1. SiGe(001) covered by TiRh3: ML-r2SCAN with HSE06 band edges (remark: this method failed a lab check) barrier height Φ_Bn 0.73 eV